Surrogate-model predictions for known or invented materials (not simulated directly).

YTi in P4/mmm by ML-r2SCAN meta-GGA => plasma frequency along the direction where it is lowest 1.69 eV
monoclinic Ta₂SrSi₄O₁₄ in #4 by ML-r2SCAN meta-GGA => cohesive energy 6.76 eV/atom
junction between Al₀.₆₈₇₅In₀.₃₁₂₅P and Ge on a (001) Si substrate by ML-HSE06 + SOC => estimated band gap Eg of In₀.₃₁₂₅Al₀.₆₈₇₅P 1.76 eV
monoclinic Ba₂AlCO₃F₅ in #14 by ML-HSE06 hybrid DFT => optical refractive index 1.542
triclinic Ca₂CdFeC₄O₁₂ in #2 by ML-r2SCAN+U => vibrational Helmholtz free energy at 200 K 90.7 meV/atom
tetragonal Au₁₈Pt₆Pd₃Sn₁₀Mg₃ in #99 by ML-r2SCAN meta-GGA => absorption cross section per unit volume of a small sphere in water from 700 to 1350 nm 3.66 μm²/μm³
orthorhombic Co₂O₂BrCl in #25 by ML-r2SCAN+rVV10 => mass density 4.59 g/cm^3
Hf32Ni31 in Im-3m by ML-r2SCAN meta-GGA => abs(P(EF)) 4.0 %
monoclinic InK₂I₃ in #12 by ML-r2SCAN+rVV10 => energy of formation including the spin-orbit interaction -1.24 eV/atom
trigonal InBe₂AgS₄ in #147 by ML-r2SCANh => estimated Eg^dir 2.94 eV
Li2Mn14NbP10 in P4mm by ML-r2SCAN meta-GGA => ρλ along the worst axis 108 ×10⁻¹⁶ Ω m²
cubic TiC(100) covered by hexagonal Sc₅Si₃(10-10) by ML-r2SCAN+rVV10 => Φ(Sc₅Si₃) − Φ(TiC) -1.29 eV
monoclinic Sn₃Zn₃Na₆O₄S₈ in #8, Al substituting for Zn, in the growth limit that most favours this defect by ML-r2SCAN with HSE06 band edges (remark: further charges may be stable) => defect formation energy ΔHD,q (q = +1, EF = EV) -0.77 eV
ThW in Pnma by ML-r2SCAN meta-GGA => imaginary dielectric function ε2 (interband only) at 1.25 eV 43.9
Ca2CrSbO6 in P21/c, neutral Cr vacancy, Cr-rich by ML-r2SCAN+U => net moment change -2.87 Bohr magnetons
Au3P11 in Cm by ML-r2SCAN shifted to the HSE06 gap => long-wavelength birefringence 0.076